Neural-network predictions for materials that may not exist (not first-principles results)

| Compound | Symmetry | Theory | Bulk modulus B [GPa] |
|---|---|---|---|
| Cu5Pd6 | Immm | ML-DFT (LDA) | 200 |
| NaLi6La4Cr8O24 | Pmm2 | ML-DFT-r2SCAN | 170 |